1L-PbI2/Mo (100) interface by ML-r2SCAN+rVV10 => unrelaxed work of separation W_sep 2.60 J/m²
Ga2Se4O11 (#14) by ML-DFT-HSE06 => formation energy from the elements -1.08 eV/atom
Ba3SrZn2W2O12 (#160), La_Ba by ML-DFT-HSE06 (remark: further charges may be stable) => (+1/0) charge transition level above the VBM 3.95 eV
KHgTeI (R3m) by ML-r2SCAN+rVV10 => electron effective mass 0.187 m0